Estimates from a network trained on simulations for materials that may not exist (not first-principles results).

ML-r2SCAN+U gives AgMo$_2$O$_2$(PO$_4$)(P$_2$O$_7$) (P2$_1$/c) an estimated energy gap of 2.1 eV.